Estimated by a model fitted to DFT

ML-predicted HSE06 run on 4H-SiC (P63mc), interstitial Ni next to interstitial Ni finished: binding energy for Ni_i(0) + Ni_i(+1) → Ni_i–Ni_i(+1) = 0.56 eV
ML-predicted HSE06 run on alpha-quartz SiO2 (P3221), substitutional Lu on the Si sublattice paired with a Cr interstitial finished: binding energy (positive if they attract) (between neutral defects) = 4.56 eV
ML-predicted HSE06 run on Hf0.5Zr0.5O2 in hafnia's polar orthorhombic form, with Hf and Zr in alternate (001) planes, lanthanum replacing a hafnium atom paired with selenium replacing an oxygen atom finished: binding energy of the pair in charge state +7 = 1.33 eV
ML-predicted HSE06 run on alpha-Al2O3 (R-3c), first-neighbour pair formed by an interstitial Cu atom and P on the Al sublattice finished: fixed-charge binding energy for P_Al(+2) + Cu_i(+1) → P_Al–Cu_i(+3) = -0.34 eV
estimated HSE06 run on SiGe, ordered as zinc blende (the real alloy is random), first-neighbour pair formed by La on the Ge sublattice and Ga on the Si sublattice finished: energy gain upon Ga_Si(-1) + La_Ge(0) → Ga_Si–La_Ge(-1) = 0.24 eV
ML-predicted HSE06 run on beta-Ga2O3, K_Ga-Li_i complex finished: complex binding energy for total charge 0 = 0.89 eV
surrogate HSE06 run on wurtzite AlN (P63mc), In_Al substitutional defect paired with P at a site normally held by Al at nearest-neighbour distance finished: binding energy (positive if they attract) (In_Al(0) + P_Al(-2) → In_Al–P_Al(-2)) = 0.37 eV
ML-HSE06 run on rock-salt MgO, Sb_Mg-Sc_Mg pair finished: complex binding energy, Sb_Mg(+3) + Sc_Mg(+1) → Sb_Mg–Sc_Mg(+4) = -1.31 eV
ML-predicted HSE06 run on β-Si3N4, empty Si lattice site immediately neighbouring Re on the Si sublattice finished: binding energy (positive if they attract) (Re_Si(+1) + v_Si(-1) → Re_Si–v_Si(0)) = 2.5 eV
surrogate HSE06 run on monoclinic HfO2, Ag_Hf-Zr_Hf pair finished: defect-pair binding energy for Ag_Hf(-1) + Zr_Hf(0) → Ag_Hf–Zr_Hf(-1) = 0.08 eV
estimated HSE06 run on wurtzite GaN (P63mc), nearest-neighbor pair of Sr substituting for Ga and Ge at a Ga site finished: binding energy for all-neutral constituents = 3.11 eV
ML-estimated HSE06 run on B3 AlAs, interstitial F atom adjacent to C on the As sublattice finished: binding energy when E_F lies at the conduction band's bottom = -0.38 eV
ML-HSE06 run on monoclinic ZrO2 (P21/c), vacancy of O next to interstitial Ni finished: binding energy for E_F pinned at the host's own trapped hole's level = -1.04 eV
surrogate HSE06 run on GaSb, Si-on-Sb substitution paired with vanadium at an interstitial site finished: pair binding energy (Fermi level in the middle of the gap, positive = bound) = 0.47 eV
surrogate HSE06 run on rutile GeO2 (P42/mnm), first-neighbour pair formed by As substituting for Ge and the La_Ge substitutional defect finished: defect-pair binding energy for As_Ge(+1) + La_Ge(+1) → As_Ge–La_Ge(+2) = 0.18 eV
ML-estimated HSE06 run on wurtzite ZnO (P63mc), Ag_Zn-Nb_Zn pair finished: binding energy (positive if they attract) (Fermi level at the valence band's top) = 0.1 eV